Estimated by a model fitted to DFT

| compound | functional | remark | ideal work of separation [J m⁻²] |
|---|---|---|---|
| Pt3Te4(0001) [R-3m] on Cu2O(111) [Pn-3m] | ML-predicted r2SCAN+rVV10 | this method failed a lab check: work of separation | 0.89 |
| Be(0001) [P63/mmc] on Ta2Ni(110) [I4/mcm] | ML-predicted r2SCAN+rVV10 | - | 4.4 |
| Be(0001)/Mo5Si3(101) (W5Si3 structure) interface | ML-predicted r2SCAN+rVV10 | this method has passed no lab check, and failed one on pairs that react | 3.44 |
| YNi2(110) [Fd-3m] on CdP2(100) [Pna21] | ML-predicted r2SCAN+rVV10 | this method failed a lab check: work of separation | 2.08 |